Estimates for ideal, clean interfaces

Pnma Ru2Si(010) on R-3m KLaS2(10-14) by surrogate r²SCAN+rVV10 (remark: this method failed a lab check: work of separation) -> work of separation 1.33 J/m2
O-ended PtCoO$_{2}$(0001) covered by Cr(110) by surrogate r²SCAN+rVV10 (remark: this method has passed no lab check, and failed one on pairs that react) -> work of separation 4.62 J/m2
tetragonal YSi$_{2}$(001) grown on BaCu$_{2}$S$_{2}$(100) by surrogate r²SCAN+rVV10 (remark: this method failed a lab check: work of separation) -> work of separation 2.04 J/m2
Co$_{2}$AlSi$_{2}$(0001) grown on Ag$_{2}$SO$_{4}$(001) by surrogate r²SCAN+rVV10 (remark: this method failed a lab check: work of separation) -> work of separation 1.42 J/m2
Fddd RuGa2(001) on P21/m V2O5(001) by surrogate r²SCAN+rVV10 -> work of separation 1.1 J/m2
Cu(100) grown on Mg$_{3}$Sb$_{2}$(0001) by surrogate r²SCAN+rVV10 (remark: this method failed a lab check: work of separation) -> work of separation 1.61 J/m2
Hf$_{2}$Ge(101) grown on PtCoO$_{2}$(0001) by surrogate r²SCAN+rVV10 -> work of separation 6.01 J/m2
YIr$_{2}$(100) grown on ZrGe$_{2}$(010) by surrogate r²SCAN+rVV10 -> work of separation 4.14 J/m2
ErMg(100) grown on Hf$_{2}$Ge(112) by surrogate r²SCAN+rVV10 -> work of separation 2.79 J/m2
Al$_{2}$SiO$_{5}$(001) covered by RuAl(110) by surrogate r²SCAN+rVV10 (remark: this method failed a lab check: a work of adhesion's change between two substrates) -> work of separation 1.19 J/m2
BaAg$_{5}$(0001) grown on MgGeP$_{2}$(100) by surrogate r²SCAN+rVV10 (remark: this method failed a lab check: work of separation) -> work of separation 1.62 J/m2
RuO$_{2}$(110) grown on InSb(100) by surrogate r²SCAN+rVV10 (remark: this method failed a lab check: work of separation) -> work of separation 1.85 J/m2
Mo$_{2}$N(101) grown on HfSiS(001) by surrogate r²SCAN+rVV10 -> work of separation 1.99 J/m2
Gd$_{3}$BiO$_{3}$(001) grown on CdBr$_{2}$(0001) [4H polytype] by surrogate r²SCAN+rVV10 -> work of separation 0.48 J/m2
Hf(0001) grown on TbZn(111) by surrogate r²SCAN+rVV10 -> work of separation 2.78 J/m2
Pnma CoB(210) on I-42m Cu2CdGeSe4(001) by surrogate r²SCAN+rVV10 (remark: this method failed a lab check: work of separation) -> work of separation 1.36 J/m2
ZnPtF$_{6}$(01$\bar{1}$2) grown on Sr$_{3}$SiO$_{5}$(110) by surrogate r²SCAN+rVV10 -> work of separation 1.31 J/m2
SnO$_{2}$(110) grown on Li$_{2}$AgSb(100) by surrogate r²SCAN+rVV10 -> work of separation 1.8 J/m2
Sn-ended CaSnO$_{3}$(010) covered by Ti(0001) by surrogate r²SCAN+rVV10 (remark: this method failed a lab check: a work of adhesion's change between two substrates) -> work of separation 5.39 J/m2
Fm-3m KF(100) on I-42d CuGaS2(101) by surrogate r²SCAN+rVV10 -> work of separation 0.31 J/m2
ZrW$_{2}$(110) grown on CdTe(110) by surrogate r²SCAN+rVV10 (remark: this method failed a lab check: work of separation) -> work of separation 2.19 J/m2
Cu$_{6}$Sn$_{5}$(100) grown on LaMg(100) by surrogate r²SCAN+rVV10 -> work of separation 2.28 J/m2
hexagonal C(0001) grown on YPtSb(100) by surrogate r²SCAN+rVV10 (remark: this method failed a lab check: work of separation) -> work of separation 0.29 J/m2
I4/mcm Ba3SiO5(001) on P42/nmc ZrO2(001) by surrogate r²SCAN+rVV10 -> work of separation 1.31 J/m2